Surrogate-model predictions

Task: estimate the ML-predicted HSE06 result for a Be_i interstitial beside a W atom occupying a Hf site in monoclinic HfO2 [P21/c].
Answer: binding energy at E_F = mid-gap -0.22 eV

Q: What does ML-predicted HSE06 give for Lu_i with charge +3 in orthorhombic YF3?
A: The hopping barrier for long-range diffusion is 2.17 eV.

Q: What does estimated HSE06 give for Sn_Ge + V_Ge complex carrying total charge 0 in germanium?
A: The energy barrier for diffusion (excluding formation) is 1.19 eV.

Q: What does estimated HSE06 give for nitrogen substituting for oxygen paired with rhenium substituting for gallium in β-Ga2O3 [C2/m]?
A: The complex binding energy with E_F at mid-gap is 1.12 eV.

Q: What does estimated HSE06 give for Cl replacing a Se atom next to a K_i interstitial in zinc-blende ZnSe (remark: shallow levels aren't counted)?
A: The thermodynamic +2/0 level above the valence band is 2.3 eV.

Task: estimate the surrogate HSE06 result for Mg on the Al site beside a Li_Al substitution in rhombohedral perovskite LaAlO3.
Answer: binding energy (positive if they attract) (Li_Al(-2) + Mg_Al(-1) → Li_Al–Mg_Al(-3)) -0.32 eV

Task: estimate the ML-HSE06 result for the Sn_Si-Y_Zr pair in ZrSiO4 [I41/amd].
Answer: neutral binding energy 0.16 eV

Task: estimate the ML-HSE06 result for Ga in place of one Si atom beside Ca at a Si site in α-quartz SiO2 (remark: shallow levels aren't counted).
Answer: transition level above valence band (-2/-3) 4.76 eV

Task: estimate the estimated r2SCAN result for Mo atom at an interstitial site with charge +2 in AlAs [F-43m] (zinc-blende).
Answer: migration enthalpy 1.37 eV

Q: What does ML-HSE06 give for the 1NN complex of a single Al atom replacing Zr with a single K atom replacing Zr in Hf0.5Zr0.5O2 in hafnia's polar orthorhombic form, with Hf and Zr in alternate (001) planes?
A: The charge-conserving binding energy for Al_Zr(-1) + K_Zr(+1) → Al_Zr–K_Zr(0) is 1.76 eV.

Task: estimate the ML-HSE06 result for the Re_B-Cu_i complex in cubic BN.
Answer: binding energy with pair and constituents neutral 2.41 eV

Task: estimate the ML-predicted HSE06 result for P occupying one Zn site as a nearest neighbour of interstitial Cu in wurtzite ZnO [P63mc].
Answer: binding energy with pair and constituents neutral 0.06 eV

Task: estimate the ML-HSE06 result for Ca on Ce's site next to a vacancy of O in fluorite CeO2 (remark: shallow levels aren't counted).
Answer: transition level above valence band (+2/0) 0.78 eV

Task: estimate the ML-HSE06 result for P migration by the interstitial mechanism in Cu2O [Pn-3m] (cuprite, charge +1).
Answer: migration enthalpy 0.82 eV

Task: estimate the ML-estimated HSE06 result for Ba on Ga's site next to F on N's site in wurtzite GaN.
Answer: E_B (neutral) 3.36 eV

Q: What does surrogate HSE06 give for the Al_Zr-O_i complex in monoclinic ZrO2?
A: The association energy for Al_Zr(-1) + O_i(-2) → Al_Zr–O_i(-3) is 0.05 eV.

Q: What does ML-predicted HSE06 give for the Ga-on-Si substitution next to the Ag-on-Si substitution in silicon (remark: shallow levels aren't counted)?
A: The +1/0 level, VBM-referenced is 0.12 eV.

Task: estimate the ML-estimated HSE06 result for a single Ta atom replacing Mo immediately neighbouring substitutional Mg on the Mo site in 2H-MoS2 (remark: shallow levels aren't counted).
Answer: -1/-2 charge-state transition energy above the VBM 0.77 eV

Q: What does surrogate HSE06 give for a Ge atom occupying a Si site paired with K replacing a Si atom in beta-Si3N4 [P63/m]?
A: The binding energy associated with Ge_Si(0) + K_Si(-3) → Ge_Si–K_Si(-3) is 0.01 eV.

Q: What does estimated HSE06 give for the As_W-Mo_W pair in 2H-WS2 [P63/mmc]?
A: The binding energy (positive if they attract) (Fermi level at the conduction band's bottom) is -0.13 eV.

Q: What does surrogate HSE06 give for a complex of lutetium in place of one hafnium atom and interstitial nitrogen in hafnon (HfSiO4) (remark: shallow levels aren't counted)?
A: The -2/-3 transition level relative to the CBM (downward) is 1.86 eV.

Q: What does ML-HSE06 give for a nearest-neighbor pair of Sn on the C site and B at a Si site in 4H-SiC?
A: The binding energy (positive if they attract) (B_Si(0) + Sn_C(+1) → B_Si–Sn_C(+1)) is 2.89 eV.

Task: estimate the surrogate HSE06 result for the nearest-neighbour configuration of substitutional Ga on the Al site and C at an interstitial site in α-Al2O3.
Answer: pair binding energy at total charge -4 -0.23 eV

Q: What does estimated HSE06 give for a Be_In substitution next to titanium replacing an indium atom in bixbyite In2O3 [Ia-3] (remark: shallow levels aren't counted)?
A: The +2/+1 level, VBM-referenced is 0.64 eV.